Estimates for ideal, clean interfaces

the Ag₃Sn(021) [Pmmn]/MgPd(110) [Pm3̄m] interface was studied in estimated r²SCAN+rVV10, where its work of separation equals 2 J m⁻².

P42/mnm RuO2(100) on F-43m ZnTe(110) was studied in estimated r²SCAN+rVV10 (remark: this method failed a lab check: work of separation), where its work of separation equals 0.9 J m⁻².

the Sn(110) [I4₁/amd]/FeAl₆(001) [Cmcm] interface was studied in estimated r²SCAN+rVV10, where its work of separation equals 1.8 J m⁻².

P6/mmm YSi2(10-11) on Fm-3m GeTe(111) was studied in estimated r²SCAN+rVV10 (remark: this method failed a lab check: work of separation), where its work of separation equals 0.8 J m⁻².

Within estimated r²SCAN+rVV10, a Cu₃Au(111) coating on orthorhombic perovskite-type LaGaO₃(120) (remark: this method failed a lab check: a work of adhesion's change between two substrates) is found to have a work of separation of 1.1 J m⁻².

Within estimated r²SCAN+rVV10, the Hf₃Si₂(100) [P4/mbm]/La₂SiO₅(100) [P2₁/c] interface (remark: this method failed a lab check: work of separation) is found to have a work of separation of 1.7 J m⁻².

Within estimated r²SCAN+rVV10, the NiSb(101̄0) [P6₃/mmc]/FeSn(202̄1) [P6/mmm] interface is found to have a work of separation of 1.6 J m⁻².

the YSb(100) [Fm3̄m]/SrNb₄O₆(001) [P4/mmm] interface was studied in estimated r²SCAN+rVV10, where its work of separation equals 1.5 J m⁻².

Within estimated r²SCAN+rVV10, Fm-3m HoTe(100) on Pnma SrNbO3(010) is found to have a work of separation of 1.6 J m⁻².

Within estimated r²SCAN+rVV10, the V₆Si₅(010) [Ibam]/Hf₃Ge₂(110) [P4/mbm] interface is found to have a work of separation of 4.1 J m⁻².

the MnPd(110) [P4/mmm]/TlInSe₂(110) [I4/mcm] interface was studied in estimated r²SCAN+rVV10 (remark: this method failed a lab check: work of separation), where its work of separation equals 1.4 J m⁻².

Within estimated r²SCAN+rVV10, Cmc21 WP2(111) on Fd-3m LiZn(111) is found to have a work of separation of 1.8 J m⁻².

the Pr₂O₃(0001) [P3̄m1]/Al₄CO₄(110) [Cmc2₁] interface was studied in estimated r²SCAN+rVV10, where its work of separation equals 1.5 J m⁻².

P63/mmc Zr(10-10) on R-3m PtTe(0001) was studied in estimated r²SCAN+rVV10, where its work of separation equals 2.3 J m⁻².

Within estimated r²SCAN+rVV10, P42/mnm SnO2(100) on F-43m LiZnP(110) is found to have a work of separation of 1.4 J m⁻².

the Cu(110) [Fm3̄m]/Zr₂Se(110) [Pnnm] interface was studied in estimated r²SCAN+rVV10, where its work of separation equals 3.2 J m⁻².

the Hf(101̄1) [P6₃/mmc]/V₈N(110) [P4₂/mnm] interface was studied in estimated r²SCAN+rVV10, where its work of separation equals 4.1 J m⁻².

Within estimated r²SCAN+rVV10, the VRh₃(110) [Pm3̄m]/NiSb(101̄0) [P6₃/mmc] interface is found to have a work of separation of 4 J m⁻².

the YSi₂(001) [I4₁/amd]/Bi₂SiO₅(110) [Cmc2₁] interface was studied in estimated r²SCAN+rVV10 (remark: this method failed a lab check: work of separation), where its work of separation equals 0.8 J m⁻².

Within estimated r²SCAN+rVV10, a Bi(0001) coating on TiO₂(100) (rutile type) (remark: this method failed a lab check: a work of adhesion's change between two substrates) is found to have a work of separation of 0.3 J m⁻².

Within estimated r²SCAN+rVV10, the Fe₂B(211) [I4/mcm]/CaZn₂As₂(101̄1) [P3̄m1] interface (remark: this method failed a lab check: work of separation) is found to have a work of separation of 1.3 J m⁻².

Within estimated r²SCAN+rVV10, Fm-3m Al(110) on F-43m NiMnSb(111) is found to have a work of separation of 2.7 J m⁻².

F-43m AlAs(110) on P-4m2 CdZnTe2(100) [zincblende (110)] was studied in estimated r²SCAN+rVV10, where its work of separation equals 0.4 J m⁻².

an In(101) coating on TaN-terminated ε-Fe2N-type Ta₂N(101̄1) was studied in estimated r²SCAN+rVV10 (remark: this method has passed no lab check, and failed one on pairs that react), where its work of separation equals 1.9 J m⁻².